Pt(001) on BaWO4(001) (scheelite structure) by ML-r2SCAN+rVV10 with HSE06 band edges => Schottky barrier height for electrons 2.78 eV
TiV3O9 (C2/c), V and Ti on each other's sites, charge: 0 by ML-r²SCAN => ΔE for site exchange of a nearby atom pair 0.09 eV
Ni2Cr2Si2O9(01-13) slab (P-3c1) by ML-r2SCAN+U => surface energy per unit area 1.70 J m⁻²
Zr solute in Ni at 500 K by ML-r²SCAN => Gibbs energy of GB segregation -1.15 eV
Zr4SnB2N2(10-12) slab (P63mc) by ML-GGA-PBEsol => surface energy per unit area 2.22 J m⁻²
HfWN (P4/nmm) by ML-r2SCAN, quasi-harmonic to first order => mean linear thermal expansion coefficient at 300 K from r2SCAN 5.4 ppm/K
ZnAl2SnN4 (Pmn21) by ML-HSE => estimated electronic band gap 3.13 eV
melt-quenched amorphous 26.6Al2O3-36.7SrO-36.7SiO2 (mol%) by ML-r²SCAN (remark: a learned potential made the glass) => dielectric constant κ (static) 8.3
amorphous Si70B23Zn7 oxide by ML-r2SCAN with HSE06's shift (remark: a learned potential made the glass; this method failed a lab check) => estimated Tauc optical gap 6.70 eV
Ba2Zr4MnNbN7 (F-43m) by ML-r²SCAN => E_f -1.39 eV per atom
NpO2(SeO3) (P21/m) by ML-r2SCAN+rVV10 => electron effective mass 7.8 m_0
monolayer antimonene/W(100) by ML-r2SCAN+rVV10 with HSE06 band edges (remark: this method failed a lab check) => Schottky barrier height for electrons 1.14 eV